# A fitted model's guesses for materials that may not exist

Q: What does ML-r2SCAN+rVV10 give for monoclinic MgPSe3 in C2/m, No. 12 (calculated at 300 K)?
A: The isotopically pure lattice thermal conductivity is 4.9 W m-1 K-1.

Q: What does ML-r2SCAN give for trigonal MgBaOTe in P3m1, No. 156 (temperature: 300)?
A: The isotopically pure average lattice thermal conductivity at room temperature (r2SCAN, BTE) is 4.7 W m-1 K-1.

Task: estimate the ML-r2SCAN result for triclinic GeRuS3O in P-1, No. 2.
Answer: isotopically pure average lattice thermal conductivity at room temperature (r2SCAN, BTE) 19.9 W m-1 K-1

Q: What does ML-r2SCAN give for rhombohedral InZnPSe in R3m, No. 160?
A: The isotopically pure average lattice thermal conductivity at room temperature (r2SCAN, BTE) is 14.8 W m-1 K-1.